Within ML-r2SCAN, the (100) LiLa7P7IO32 surface (space group P1) is found to have a surface energy of 0.60 J m⁻².
the (10-11) SnTa2I6 surface (space group P-31m) was studied in ML-r²SCAN+rVV10, where its surface energy equals 0.14 J m⁻².
the (11-3) C14H9MnO7 surface (space group P-1) was studied in ML-r²SCAN+rVV10, where its surface energy equals 0.20 J m⁻².
Within ML-r2SCAN, the (110) Sc3Ni4P4 surface (space group Immm) is found to have a surface energy of 1.54 J m⁻².